# Output of a DFT surrogate for real and hypothetical materials (not first-principles results)

ML-r2SCAN+rVV10 run on non-crystalline (In2O3)0.472(ZnO)0.362(Al2O3)0.102(SnO2)0.063 (remark: a learned potential made the glass) finished: formation energy per atom (E_form) = -1.92 eV/atom